Machine-learning estimates, not calculations

According to ML-estimated HSE06, Se on O's site next to interstitial Ni in monoclinic ZrO2 (space group P21/c) (remark: shallow levels aren't counted) has an E(6+/4+) - E_VBM of 0.54 eV. According to surrogate HSE06, the F-Li pair (Fᵢ–Liᵢ) in monoclinic HfO₂ (space group P2₁/c) (remark: shallow levels aren't counted) has an E(0/2-) - E_VBM of 5.68 eV.